* Co2O3(OH)2 in C2/m, (001) facet, from the bulk band edges: ML-r2SCAN+U+rVV10 ionization potential 6.06 eV
* AlZnPO4 in P21, (101) facet, from the bulk band edges: ML-r2SCAN ionization potential 6.66 eV